# Learned estimates of DFT results (not first-principles results)

With ML-r²SCAN+rVV10, we obtain for AuNaS$_2$ (P4/mbm) a hole mass of 1.25 m_e.